Rough figures, taken from calculations and perturbed at random.

Within approximate r²SCAN+rVV10 with HSE06 band edges, the electron injection barrier for monolayer α-In2Se3 (tetrahedral In down) on Ti(0001) (remark: the sheet didn't stay whole; this method failed a lab check: a barrier's change between two contacts, against spectra) comes to about 0.80 eV.
The approximate r²SCAN with HSE06 band edges data give the electron injection barrier for Nb<sub>6</sub>C<sub>5</sub> on top of InAlAs<sub>2</sub>(110) (remark: this method failed its lab check) as about 0.60 eV.
Approximate r²SCAN with HSE06 band edges | LaZn on top of GaN(10-10) (remark: this method failed its lab check) | electron injection barrier | about 0.91 eV
Note that the approximate r²SCAN+rVV10 with HSE06 band edges electron injection barrier for AuSn(10-10) (P6<sub>3</sub>/mmc)/MgMoO<sub>4</sub>(110) (C2/m) (remark: this method failed a lab check: a barrier's change between two metals on one substrate) is about 1.2 eV.
Applied to ZrRu<sub>2</sub> on top of β-Ga<sub>2</sub>O<sub>3</sub>(-201) (remark: this method failed its lab check), approximate r²SCAN with HSE06 band edges gives the electron injection barrier as about -0.25 eV.
This section concerns Nb<sub>3</sub>Au<sub>2</sub> on top of InP(100) (remark: this method failed its lab check), whose electron injection barrier in approximate r²SCAN with HSE06 band edges is 0.48 eV.
With exchange and correlation described by approximate r²SCAN+rVV10 with HSE06 band edges, the electron injection barrier for LaMg(110) (Pm-3m)/BaGeF<sub>6</sub>(11-20) (R-3m) (remark: this method failed a lab check: a barrier's change between two metals on one substrate) is 0.2 eV.
Note on InBi on top of GaN(0001) (remark: this method failed its lab check): electron injection barrier with approximate r²SCAN with HSE06 band edges is 1.1 eV.
For P63/mmc Tb(10-11) on R-3m SrZrN2(10-14) (remark: this method failed a lab check: a barrier's change between two metals on one substrate; 4f levels left out), the electron injection barrier expected from approximate r²SCAN+rVV10 with HSE06 band edges is about -0.5 eV.
Evaluating the electron injection barrier for Cmcm ZrSi2(010) on R-3m KPrO2(10-14) (remark: this method failed a lab check: a barrier's change between two metals on one substrate; 4f levels left out) with approximate r²SCAN+rVV10 with HSE06 band edges gives about 0.91 eV.
